Machine-learning estimates, not calculations

At the ML-estimated r²SCAN+rVV10 level, CuZn(110) on YVO4(100) (zircon structure) (remark: this method failed a lab check: a work of adhesion's change between two substrates) shows an interfacial cleavage energy of 0.57 J m-2.

At the ML-estimated r²SCAN+rVV10 level, hexagonal NbN (10-10) deposited on rhombohedral HgIn (11-20) shows a work of separation (WoS) of 0.95 J m-2.

According to ML-estimated r²SCAN+rVV10, tetragonal FeNi (100) deposited on orthorhombic BaZnOS (110) (remark: this method failed a lab check: work of separation) has a work of separation (WoS) of 1.92 J m-2.

At the ML-estimated r²SCAN+rVV10 level, L12 ThRh3 (111) deposited on rhombohedral NiCl2 (0001) (remark: this method failed a lab check: work of separation) shows a work of separation (WoS) of 0.56 J m-2.

At the ML-estimated r²SCAN+rVV10 level, tetragonal TaMoN (001) deposited on half-Heusler LiAlSi (100) (remark: this method failed a lab check: work of separation) shows a work of separation (WoS) of 1.66 J m-2.

According to ML-estimated r²SCAN+rVV10, TaN (11-20) (P-62m) deposited on cubic BaZrO3 (100) (remark: this method failed a lab check: work of separation) has a work of separation (WoS) of 1.59 J m-2.

At the ML-estimated r²SCAN+rVV10 level, rhombohedral B13C2 (0001) deposited on orthorhombic SiS2 (100) (remark: this method failed a lab check: work of separation) shows a work of separation (WoS) of 1.17 J m-2.

According to ML-estimated r²SCAN+rVV10, F-43m GaSb(110) on Fm-3m LiF(100) has a work of separation (WoS) of 0.19 J m-2.

According to ML-estimated r²SCAN+rVV10, hexagonal WC (11-20) deposited on fcc Pd (100) has a work of separation (WoS) of 5.01 J m-2.

At the ML-estimated r²SCAN+rVV10 level, orthorhombic MoO3 (100) deposited on c-BN (110) shows a work of separation (WoS) of 0.91 J m-2.

At the ML-estimated r²SCAN+rVV10 level, cubic ScAl3 (110) deposited on fcc Ni (111) shows a work of separation (WoS) of 3.56 J m-2.

According to ML-estimated r²SCAN+rVV10, the MoC (10−11)–Na (110) interface (remark: this method has passed no lab check, and failed one on pairs that react) has an interfacial cleavage energy of 1.32 J m-2.